Re(0001) on Si-ended La2SiO5(010) (X1 oxyorthosilicate structure)
functional: ML-r2SCAN+rVV10
remark: this method failed a lab check
work of separation: 1.1 J/m²

K(110) on Nb2O5(100) (B-type pentoxide structure)
functional: ML-r2SCAN+rVV10
remark: this method failed a lab check
work of separation: 1.1 J/m²

Ru (0001)/CaF$_2$ (111) stack
functional: ML-r2SCAN+rVV10
remark: this method failed a lab check
work of separation: 0.6 J/m²

Rh(111) on TiN(001) (rock salt structure)
functional: ML-r2SCAN+rVV10
remark: this method failed a lab check
work of separation: 3.1 J/m²

Ir (001)/bixbyite-structured In$_2$O$_3$ (110) stack
functional: ML-r2SCAN+rVV10
remark: this method failed a lab check
work of separation: 2.2 J/m²

Pd (111)/Y$_2$SiO$_5$ (−111) stack
functional: ML-r2SCAN+rVV10
remark: this method failed a lab check
work of separation: 1.2 J/m²

W(110) on TaN(10−10) (tungsten carbide structure)
functional: ML-r2SCAN+rVV10
remark: this method failed a lab check
work of separation: 3.7 J/m²

Be (0001)/Ta-terminated tungsten carbide-structured TaN (10−12) stack
functional: ML-r2SCAN+rVV10
remark: this method failed a lab check
work of separation: 3.6 J/m²

CuZn (110)/IrO$_2$ (101) stack
functional: ML-r2SCAN+rVV10
remark: this method failed a lab check
work of separation: 2.4 J/m²

Li (110)/Pt$_2$Si (100) stack
functional: ML-r2SCAN+rVV10
remark: this method failed a lab check
work of separation: 2.8 J/m²

Cu (001)/SrMoO$_3$ (110) stack
functional: ML-r2SCAN+rVV10
remark: this method failed a lab check
work of separation: 1.6 J/m²

Hf (0001)/MoB (110) stack
functional: ML-r2SCAN+rVV10
remark: this method failed a lab check
work of separation: 4.5 J/m²

Li(110) on SiO2(111) (α-cristobalite structure)
functional: ML-r2SCAN+rVV10
remark: this method failed a lab check
work of separation: 1.4 J/m²

Ta (110)/ZrC (110) stack
functional: ML-r2SCAN+rVV10
remark: this method failed a lab check
work of separation: 4.9 J/m²

Bi (0001)/Ti-terminated Ti$_5$Si$_3$ (0001) stack
functional: ML-r2SCAN+rVV10
remark: this method failed a lab check
work of separation: 1.7 J/m²

Ru (0001)/Ti-terminated CaTiO$_3$ (010) stack
functional: ML-r2SCAN+rVV10
remark: this method failed a lab check
work of separation: 1.9 J/m²

Fe (110)/ZnO (10−10) stack
functional: ML-r2SCAN+rVV10
remark: this method failed a lab check
work of separation: 2.2 J/m²

Ta (110)/BaO-terminated BaTiO$_3$ (001) stack
functional: ML-r2SCAN+rVV10
remark: this method failed a lab check
work of separation: 1.2 J/m²

Au (001)/CaTiO$_3$ (001) stack
functional: ML-r2SCAN+rVV10
remark: this method failed a lab check
work of separation: 0.8 J/m²

La(111) on NbSi2(11−21) (C40 structure)
functional: ML-r2SCAN+rVV10
remark: this method failed a lab check
work of separation: 2.9 J/m²

W (110)/Sr-terminated SrSnO$_3$ (010) stack
functional: ML-r2SCAN+rVV10
remark: this method failed a lab check
work of separation: 1.2 J/m²

Pd(111) on KCl(110) (rock salt structure)
functional: ML-r2SCAN+rVV10
remark: this method failed a lab check
work of separation: 0.6 J/m²

Ag (001)/Al-terminated LiAlO$_2$ (101) stack
functional: ML-r2SCAN+rVV10
remark: this method failed a lab check
work of separation: 1.0 J/m²

Al (111)/NiGe (111) stack
functional: ML-r2SCAN+rVV10
remark: this method failed a lab check
work of separation: 2.2 J/m²